Surrogate-model predictions for known or invented materials (not first-principles results)

According to ML-r2SCAN+rVV10 with HSE06 band edges, P-6m2 WC(11-20) on a F-43m AlSb(110) substrate, lattice match 2 (remark: this method failed a lab check) has an electron barrier height of 0.93 eV.

At the ML-r2SCAN+rVV10 with HSE06 band edges level, I-4 Zr3Te(110) on a R-3m Bi2Te3(0001) substrate (remark: this method failed a lab check) shows an electron barrier height of -0.47 eV.

According to ML-r2SCAN+rVV10 with HSE06 band edges, P63/mmc Be(10-10) on a Pna21 BeSiN2(100) substrate (remark: this method failed a lab check) has an electron barrier height of 3.31 eV.

At the ML-r2SCAN+rVV10 with HSE06 band edges level, Fm-3m Al(111) on a Cmc21 Si2N2O(010) substrate, lattice match 3 (remark: this method failed a lab check) shows an electron barrier height of 3.82 eV.